La2VZnN (P4/mmm) by ML-r2SCAN → estimated band gap Eg 0.00 eV
Hf6As2S (C2/m) by ML-r2SCAN → estimated band gap Eg 0.00 eV